Surrogate-model predictions

Calculations on potassium incorporated on the aluminum sublattice complexed with lithium incorporated on the aluminum sublattice in wurtzite AlN (P6_3mc, no. 186) with ML-DFT-HSE06 (remark: shallow levels aren't counted) yield an ε(2+/+) − E_v of 0.17 eV.
Calculations on calcium incorporated on the lanthanum sublattice complexed with the oxygen self-interstitial in hexagonal La2O3 (P-3m1, no. 164) with surrogate DFT-HSE06 (remark: shallow levels aren't counted) yield an ε(-/3-) − E_v of 2.36 eV.
Calculations on molybdenum incorporated on the silicon sublattice complexed with a silicon vacancy defect in 4H-SiC (P6_3mc, no. 186) with ML-estimated DFT-HSE06 (remark: shallow levels aren't counted) yield an ε(+/0) − E_v of 1.03 eV.
Calculations on a lithium interstitial defect complexed with a nickel interstitial defect in wurtzite ZnO (P6_3mc, no. 186) with ML-estimated DFT-HSE06 (remark: shallow levels aren't counted) yield an ε(2+/+) − E_v of 1.72 eV.
Calculations on hafnium incorporated on the gallium sublattice complexed with a gallium vacancy defect in zinc-blende GaAs with ML-predicted DFT-HSE06 (remark: shallow levels aren't counted) yield an ε(0/-) − E_v of 0.21 eV.
Calculations on chlorine incorporated on the selenium sublattice complexed with germanium incorporated on the tungsten sublattice in 2H-WSe2 with ML-predicted DFT-HSE06 (remark: shallow levels aren't counted) yield an ε(0/-) − E_v of 0.25 eV.
Calculations on a hafnium vacancy defect complexed with a nickel interstitial defect in orthorhombic HfO2 (Pca2_1, no. 29) with estimated DFT-HSE06 (remark: shallow levels aren't counted) yield an ε(4-/5-) − E_v of 6.04 eV.
Calculations on barium incorporated on the tin sublattice complexed with sodium incorporated on the tin sublattice in romarchite (SnO) with surrogate DFT-HSE06 (remark: shallow levels aren't counted) yield an ε(0/-) − E_v of 0.22 eV.
Calculations on As on O's site next to As on O's site in InGaZnO4 (P2/m) (an ordered alloy) with ML-DFT-HSE06 (remark: shallow levels aren't counted) yield an ε(5+/4+) − E_v of 0.12 eV.
With ML-predicted DFT-HSE06, we obtain for lanthanum incorporated on the boron sublattice complexed with a nickel interstitial defect in cubic BAs (F-43m, no. 216) (remark: shallow levels aren't counted) an ε(+/0) − E_v of 0.05 eV.
Calculations on scandium incorporated on the gallium sublattice complexed with an iron interstitial defect in wurtzite GaN (P6_3mc, no. 186) with ML-estimated DFT-HSE06 (remark: shallow levels aren't counted) yield an ε(2+/+) − E_v of 0.89 eV.
With ML-predicted DFT-HSE06, we obtain for tellurium incorporated on the oxygen sublattice complexed with a copper interstitial defect in θ-Al2O3 (C2/m, no. 12) (remark: shallow levels aren't counted) an ε(2+/+) − E_v of 2.27 eV.
Calculations on a substitutional oxygen dopant complexed with an iron interstitial defect in cubic C (Fd-3m, no. 227) with ML-estimated DFT-HSE06 (remark: shallow levels aren't counted) yield an ε(+/0) − E_v of 2.26 eV.
With ML-estimated DFT-HSE06, we obtain for fluorine incorporated on the oxygen sublattice complexed with lithium incorporated on the titanium sublattice in anatase TiO2 (remark: shallow levels aren't counted) an ε(0/2-) − E_v of 1.45 eV.
Calculations on aluminum incorporated on the tungsten sublattice complexed with lanthanum incorporated on the tungsten sublattice in tungstenite (WS2) (P6_3/mmc, no. 194) with ML-estimated DFT-HSE06 (remark: shallow levels aren't counted) yield an ε(-/2-) − E_v of 0.72 eV.
With ML-estimated DFT-HSE06, we obtain for Si on O's site next to Sr on Hf's site in HfZrO4 (Pc) (an ordered alloy) (remark: shallow levels aren't counted) an ε(3-/4-) − E_v of 4.03 eV.
With estimated DFT-HSE06, we obtain for Mg on Sn's site next to Zr on Sn's site in rutile SnO2 (P42/mnm) (remark: shallow levels aren't counted) an ε(0/-) − E_v of 1.02 eV.
With surrogate DFT-HSE06, we obtain for a hydrogen interstitial defect complexed with a potassium interstitial defect in zinc-blende SiGe (an ordered alloy) (remark: shallow levels aren't counted) an ε(2+/0) − E_v of 0.08 eV.
Calculations on germanium incorporated on the zirconium sublattice complexed with antimony incorporated on the zirconium sublattice in m-ZrO2 with ML-predicted DFT-HSE06 (remark: shallow levels aren't counted) yield an ε(+/-) − E_v of 3.52 eV.
With ML-predicted DFT-HSE06, we obtain for scandium incorporated on the calcium sublattice complexed with yttrium incorporated on the calcium sublattice in α-CaF2 (remark: shallow levels aren't counted) an ε(0/2-) − E_v of 9.3 eV.
With surrogate DFT-HSE06, we obtain for La on In's site next to N on O's site in bixbyite In2O3 (Ia-3) (remark: shallow levels aren't counted) an ε(2+/+) − E_v of 1.65 eV.
Calculations on As on Si's site next to Na on Si's site in alpha-quartz SiO2 (P3221) with ML-DFT-HSE06 (remark: shallow levels aren't counted) yield an ε(0/-) − E_v of 2.6 eV.
With surrogate DFT-HSE06, we obtain for arsenic incorporated on the sulfur sublattice complexed with a vanadium interstitial defect in 2H-MoS2 (P6_3/mmc, no. 194) (remark: shallow levels aren't counted) an ε(+/0) − E_v of 1.2 eV.
With ML-predicted DFT-HSE06, we obtain for Al on Si's site next to Li on Si's site in β-Si3N4 (P63/m) (remark: shallow levels aren't counted) an ε(2-/3-) − E_v of 2.45 eV.
With ML-DFT-HSE06, we obtain for S on N's site next to interstitial Ni in BN (F-43m) (remark: shallow levels aren't counted) an ε(0/-) − E_v of 4.71 eV.
With estimated DFT-HSE06, we obtain for Mn on Ga's site next to interstitial Mn in β-Ga2O3 (C2/m) (remark: shallow levels aren't counted) an ε(3+/2+) − E_v of 1.09 eV.
Calculations on a substitutional silver dopant complexed with a chlorine interstitial defect in diamond cubic Si (Fd-3m, no. 227) with ML-estimated DFT-HSE06 (remark: shallow levels aren't counted) yield an ε(0/-) − E_v of 0.9 eV.
Calculations on phosphorus incorporated on the arsenic sublattice complexed with a nickel interstitial defect in cubic AlAs with ML-predicted DFT-HSE06 (remark: shallow levels aren't counted) yield an ε(2+/+) − E_v of 0.16 eV.
With ML-predicted DFT-HSE06, we obtain for lanthanum incorporated on the zirconium sublattice complexed with zinc incorporated on the silicon sublattice in zircon-type ZrSiO4 (remark: shallow levels aren't counted) an ε(2-/3-) − E_v of 2.13 eV.